Estimates, from a fitted model

Columns: ML-estimated formation energy [eV/atom]; ML-estimated volume per atom [Å³]; ML-estimated heat conductivity [W/(m K)]; ML-estimated hardness [GPa]
trigonal Ba₂H₃Cl [P3̄m1, No. 164], -1.2 20.9 2.3 2.08
Fe2PdCl8, -0.9 23.9 1.9 1.60
AlBIr, -0.57 11.51 21 12.2
Y₃RuO₇, -3.1 12.65 2.3 10.8
Ho₃AlHg₂TeO₉, -2.6 14.57 1.4 6.0
EuSn₄Ni, -0.47 23.5 16 2.72
NaSrN, -0.38 18.84 3.1 3.66
EuRh, -0.53 21.8 15 1.78
hexagonal BiTeF [P6₃mc, No. 186], -1.1 25.7 1.0 1.41
CuP₀.₈As₀.₂O₅.₅H₄, -1.4 9.31 2.5 3.40
BaTa2N2O11, -1.9 13.97 1.8 3.25
CrNi₃, 0.00 11.18 34 1.97
monoclinic La₂CdRuO₆ [P2₁/c, No. 14], -2.5 13.46 2.4 8.1
TlIn₉S₁₄, -0.73 23.1 1.2 2.01
Sr₂FeMoS₆, -1.3 22.1 1.2 2.58
YbHg₂Br₇, -1.2 32.8 0.49 0.59
Sn₀.₄Pb₀.₆Rh₃, -0.20 15.45 16 3.27
LaPO₃, -3.2 13.80 3.2 6.3
Tm(LiS)₃, -1.8 18.14 2.8 2.33
Y₄SiNi₄Ir₆, -0.69 16.28 5.5 8.7
Zn₂₂Fe, -0.04 14.80 47 2.75
cubic CoAs₂.₆₈₆₄Sb₀.₂₃₃₆ [Im3̄, No. 204], -0.26 17.48 10 8.5
Cs2NbO2F3, -3.0 20.5 0.9 1.80
Co₂MoC₂, 0.00 9.49 21 13.2